{"compound": "CuScTi10O22", "space_group": "C2/m, No. 12", "method": "ML-r2SCAN+U", "m_h* [m₀]": 16}
{"compound": "Mg3Be12Sc2N12", "space_group": "P-31m, No. 162", "method": "ML-HSE06 with spin-orbit coupling where it matters, averaged at 300 K, over all directions", "avg. m_h* at the HSE06 level [m₀]": 0.9}
{"compound": "Ca2PbCl6", "space_group": "P-31m", "method": "ML-r2SCAN+rVV10", "m_h* [m₀]": 1.1}
{"compound": "SrCrMoO6", "space_group": "P312, No. 149", "method": "ML-r2SCAN", "m_h* [m₀]": 4}
{"compound": "Sm2ThS5", "space_group": "Pnma", "method": "ML-r2SCAN", "m_h* [m₀]": 0.9}
{"compound": "Sr(ClO4)2·4H2O", "space_group": "P-1, No. 2", "method": "ML-r2SCAN+rVV10", "m_h* [m₀]": 20}
{"compound": "Si2H9N9O", "space_group": "P-1, No. 2", "method": "ML-r2SCAN+rVV10", "m_h* [m₀]": 8}
{"compound": "CsUO2(SeO3)Cl", "space_group": "P2_1/c, No. 14", "method": "ML-r2SCAN", "m_h* [m₀]": 7}
{"compound": "RbNa2Ag3P2", "space_group": "R-3m, No. 166", "method": "ML-r2SCAN", "m_h* [m₀]": 0.5}
{"compound": "Be2GeTe2Se", "space_group": "Cmc2_1, No. 36", "method": "ML-r2SCAN+rVV10", "m_h* [m₀]": 0.4}
{"compound": "CoS2O6F2", "space_group": "P-3, No. 147", "method": "ML-r2SCAN", "m_h* [m₀]": 10}
{"compound": "ScHf(CN2)2N", "space_group": "C2, No. 5", "method": "ML-r2SCAN+rVV10", "m_h* [m₀]": 1.3}
{"compound": "C9H9CrNO7", "space_group": "Cc", "method": "ML-r2SCAN+rVV10", "m_h* [m₀]": 31}
{"compound": "K5Li3Pb3Se6S2", "space_group": "Pmmm, No. 47", "method": "ML-r2SCAN+rVV10", "m_h* [m₀]": 1.1}
{"compound": "Na3OF", "space_group": "Pnma", "method": "ML-r2SCAN", "m_h* [m₀]": 5}
{"compound": "Bi2Mo5O18", "space_group": "C2", "method": "ML-r2SCAN+rVV10", "m_h* [m₀]": 4}
{"compound": "LaGdGe2O7", "space_group": "C2, No. 5", "method": "ML-r2SCAN", "m_h* [m₀]": 3}
{"compound": "In4Br7", "space_group": "C2/c, No. 15", "method": "ML-r2SCAN+rVV10", "m_h* [m₀]": 3.1}
{"compound": "ScAgSnS4", "space_group": "Imma, No. 74", "method": "ML-r2SCAN", "m_h* [m₀]": 0.8}
{"compound": "RbCa2AgBi2Cl12", "space_group": "P312, No. 149", "method": "ML-r2SCAN+rVV10", "m_h* [m₀]": 20}
{"compound": "SrMn3S4", "space_group": "P2/c, No. 13", "method": "ML-r2SCAN+rVV10", "m_h* [m₀]": 1.7}
{"compound": "Be2ScCrO6", "space_group": "P2_1/c, No. 14", "method": "ML-r2SCAN+U", "m_h* [m₀]": 3}
{"compound": "Na3SbAs2S7", "space_group": "P2_1, No. 4", "method": "ML-HSE06 with spin–orbit coupling", "m_h* [m₀]": 2.4}
{"compound": "Zn2Ge2AsP3", "space_group": "C2, No. 5", "method": "ML-HSE06 with spin-orbit coupling where it matters, averaged at 300 K, over all directions", "avg. m_h* at the HSE06 level [m₀]": 0.4}
{"compound": "C16H10O6", "space_group": "C2, No. 5", "method": "ML-r2SCAN", "m_h* [m₀]": 6}
{"compound": "K5YW4O16", "space_group": "I41/a", "method": "ML-r2SCAN", "m_h* [m₀]": 17}
{"compound": "MgMnO(AsO4)", "space_group": "C2/m, No. 12", "method": "ML-r2SCAN+U", "m_h* [m₀]": 3}
{"compound": "Cs6TaNbTe4S4", "space_group": "Pnma, No. 62", "method": "ML-r2SCAN+rVV10, without spin-orbit coupling, averaged at 300 K, over all directions", "average hole effective mass [m₀]": 3.1}
{"compound": "SBaF6", "space_group": "Fm-3m, No. 225", "method": "ML-r2SCAN", "m_h* [m₀]": 5}
{"compound": "Sc4SeO5", "space_group": "C2/m, No. 12", "method": "ML-r2SCAN", "m_h* [m₀]": 1.0}
{"compound": "TlBeCrS3", "space_group": "Cmcm, No. 63", "method": "ML-r2SCAN", "m_h* [m₀]": 0.9}
{"compound": "C10H8IFO", "space_group": "P-1, No. 2", "method": "ML-r2SCAN+rVV10", "m_h* [m₀]": 6}